At the ML-r2SCAN with HSE06 band edges level, the ScSn₂/InGaP₂ (001) interface (remark: this method failed a lab check) shows a hole barrier height of 1.24 eV.

According to ML-r2SCAN with HSE06 band edges, the cadmium/aluminum nitride (000-1) interface (remark: this method failed a lab check) has a hole barrier height of 1.81 eV.

According to ML-r2SCAN with HSE06 band edges, the TaIr₃/Ga₂AsSb (001) interface (remark: this method failed a lab check) has a hole barrier height of 0.23 eV.

At the ML-r2SCAN with HSE06 band edges level, WB on Si(001) (remark: this method failed a lab check) shows a hole barrier height of 0.52 eV.

According to ML-r2SCAN with HSE06 band edges, TiN on Si(001) (remark: this method failed a lab check) has a hole barrier height of 0.56 eV.

At the ML-r2SCAN with HSE06 band edges level, VPd2 on diamond(110) (remark: this method failed a lab check) shows a hole barrier height of 1.16 eV.

According to ML-r2SCAN with HSE06 band edges, the lithium/gallium nitride (10-10) interface (remark: this method failed a lab check) has a hole barrier height of 2.25 eV.

According to ML-r2SCAN with HSE06 band edges, WB on 6H-SiC(000-1) (remark: this method failed a lab check) has a hole barrier height of 1.89 eV.

According to ML-r2SCAN with HSE06 band edges, the YNi/silicon (111) interface (remark: this method failed a lab check) has a hole barrier height of 0.75 eV.

According to ML-r2SCAN with HSE06 band edges, the YPt₂/4H-SiC (000-1) interface (remark: this method failed a lab check) has a hole barrier height of 2.03 eV.

At the ML-r2SCAN with HSE06 band edges level, the VPt₂/zinc oxide (10-10) interface (remark: this method failed a lab check) shows a hole barrier height of 2.57 eV.

According to ML-r2SCAN with HSE06 band edges, the TaPd₃/β-Ga₂O₃ (010) interface (remark: this method failed a lab check) has a hole barrier height of 3.70 eV.